Machine-learning estimates, not calculations

[estimated HSE06] WS2 (space group P63/mmc), bromine migration by the interstitial mechanism, bulk 2H, charge +1: hopping barrier for long-range diffusion = 0.73 eV
[ML-estimated r2SCAN] Cu (space group Fm-3m), Te migration by the vacancy mechanism, fcc, on Cu's site, paired with a vacancy of Cu: kinetic barrier to long-range diffusion = 0.83 eV
[estimated HSE06] silicon, Se on Si's site next to interstitial Be (remark: shallow levels aren't counted): +2/+1 ionization level above the VBM = 0.56 eV
[surrogate HSE06] wurtzite ZnO (space group P63mc), Cu on Zn's site next to interstitial Cu: reaction energy gain for Cu_Zn(0) + Cu_i(+1) + e⁻ → Cu_Zn–Cu_i(0) = 1.12 eV
[ML-estimated HSE06] baddeleyite-type HfO2, K_Hf-F_i pair: pair binding energy at total charge 0 = 1.85 eV
[estimated r2SCAN] 4H-SiC, mobile interstitial Mn, q = +2: hopping barrier for long-range diffusion = 2.89 eV
[ML-estimated HSE06] alpha-quartz SiO2, Al-on-Si substitution adjacent to a single O interstitial: neutral-state association energy = 1.67 eV
[ML-HSE06] rhombohedral perovskite LaAlO3, Be on Al's site next to interstitial Cu: binding energy (positive if they attract) (Be_Al(-1) + Cu_i(+1) → Be_Al–Cu_i(0)) = 0.82 eV
[ML-estimated HSE06] β-Si3N4, complex of a Sb_Si substitution and substitutional Sn on the Si sublattice (remark: shallow levels aren't counted): thermodynamic +1/-1 level above the valence band = 3.41 eV
[ML-estimated HSE06] monoclinic Ga2O3, complex of N substituting for O and a Na atom occupying a Ga site (remark: shallow levels aren't counted): -2/-3 transition level relative to the CBM (downward) = 0.56 eV
[surrogate HSE06] CaF2 (space group Fm-3m), nearest-neighbor pair of a Mo_Ca substitution and Mg replacing a Ca atom: pair binding energy (Mg_Ca(+1) + Mo_Ca(+2) → Mg_Ca–Mo_Ca(+3)) = -0.41 eV
[surrogate HSE06] 2H-WSe2, single P atom replacing Se and Be occupying one W site on neighbouring sites: binding energy (positive if they attract) (Fermi level at mid-gap) = -0.02 eV